Output of a DFT surrogate for materials that may not exist

| crystal | symmetry | system | method | formation enthalpy [eV] |
|---|---|---|---|---|
| lanthanum nickel silicide (La₂Ni₃Si₅) | No. 72 | point defect v_Ni (q = 0), Ni-rich | ML-DFT (r2SCAN) | 1.9 |
| Ag₂AlBO₄ | No. 2 | point defect v_B (q = 0), B-rich | ML-DFT (r2SCAN) | 9.4 |
| Pb₂GeTeSe₂ | No. 156 | point defect v_Se (q = 0), Se-rich | ML-r2SCAN+rVV10 | 2.4 |
| vanadium cobalt boride (V₃Co₂₀B₆) | No. 225 | point defect Va_Co (q = 0), Co-rich | ML-DFT (r2SCAN) | 1.4 |
| Hf₃TiPoTe | No. 99 | point defect v_Te (q = 0), Te-rich | ML-r2SCAN+rVV10 | 3.6 |
| silver zinc indium sulfide (AgZn₂InS₄) | No. 121 | point defect v_Ag (q = 0), Ag-rich | ML-r2SCAN+rVV10 | 1.3 |
| uranium chromium boride (UCrB₄) | No. 55 | point defect v_Cr (q = 0), Cr-rich | ML-DFT (r2SCAN) | 2.6 |
| Al₂Se₃ (aluminum selenide) | No. 62 | point defect v_Se (q = 0), Se-rich | ML-r2SCAN+rVV10 | 2.9 |
| CaTe (calcium telluride) | No. 225 | point defect v_Ca (q = 0), Ca-rich | ML-DFT (r2SCAN) | 5.9 |
| sodium cadmium telluride (Na₂CdTe₂) | No. 12 | point defect v_Te (q = 0), Te-rich | ML-r2SCAN+rVV10 | 2.3 |
| rubidium lithium palladium oxide (Rb₂Li₂PdO₄) | No. 12 | point defect v_O (q = 0), O-rich | ML-DFT (r2SCAN) | 2.0 |
| cobalt aluminum carbide (Co₂AlC) | No. 194 | point defect v_C (q = 0), C-rich | ML-DFT (r2SCAN) | -0.1 |
| Ac₂C₂N | No. 12 | point defect v_Ac (q = 0), Ac-rich | ML-DFT (r2SCAN) | 3.2 |
| Sr7Zr(GaO3)6 | R-3 | neutral O vacancy, O-rich | ML-DFT (r2SCAN) | 4.3 |
| scandium titanium niobium oxide (ScTiNbO₆) | No. 1 | point defect v_O (q = 0), O-rich | ML-r2SCAN+U | 5.7 |
| InSiBO5 | P31 | neutral O vacancy, O-rich | ML-DFT (r2SCAN) | 4.5 |
| Ti2Au3 | Cmcm | neutral Ti vacancy, Ti-rich | ML-DFT (r2SCAN) | 1.9 |
| calcium gallium nitride (Ca₃Ga₂N₄) | No. 15 | point defect v_Ca (q = 0), Ca-rich | ML-DFT (r2SCAN) | 5.0 |
| calcium iron molybdenum oxide (CaFeMoO₄) | No. 26 | point defect v_O (q = 0), O-rich | ML-DFT (r2SCAN) | 4.6 |
| CuCrP₂Se₆ (copper chromium selenophosphate) | No. 5 | point defect v_Se (q = 0), Se-rich | ML-r2SCAN+rVV10 | 1.0 |
| Hf-Ni-Pt compound Hf₄Ni₃Pt₉ | No. 187 | point defect v_Ni (q = 0), Ni-rich | ML-DFT (r2SCAN) | 1.2 |
| TlIr3O6 | Cmcm | neutral O vacancy, O-rich | ML-DFT (r2SCAN) | 2.8 |
| magnesium ruthenium oxide (Mg₂RuO₄) | No. 74 | point defect v_O (q = 0), O-rich | ML-DFT (r2SCAN) | 4.3 |
| calcium bismuth chromium oxide (Ca₂BiCrO₆) | No. 36 | point defect v_O (q = 0), O-rich | ML-DFT (r2SCAN) | 3.3 |
| lanthanum iridium silicide (La₂IrSi₃) | No. 69 | point defect v_La (q = 0), La-rich | ML-DFT (r2SCAN) | 5.1 |
| Cu2SiO4 | I41/amd | neutral Cu vacancy, Cu-rich | ML-DFT (r2SCAN) | 3.2 |
| ScCuZn2 | P4/nmm | neutral Zn vacancy, Zn-rich | ML-r2SCAN+rVV10 | 1.1 |
| HfC (hafnium carbide) | No. 187 | point defect v_C (q = 0), C-rich | ML-DFT (r2SCAN) | 1.4 |
| calcium tin selenide (CaSnSe₂) | No. 121 | point defect v_Sn (q = 0), Sn-rich | ML-r2SCAN+rVV10 | 0.4 |
| cadmium zinc iodide (CdZn₂I₅) | No. 12 | point defect v_Cd (q = 0), Cd-rich | ML-r2SCAN+rVV10 | 1.1 |
| Ag₂Sr(CO₃)₂ | No. 148 | point defect v_O (q = 0), O-rich | ML-hybrid DFT (HSE06) | 3.7 |
| sodium titanium sulfide (Na₂Ti₄S₉) | No. 12 | point defect v_S (q = 0), S-rich | ML-DFT (r2SCAN) | 1.7 |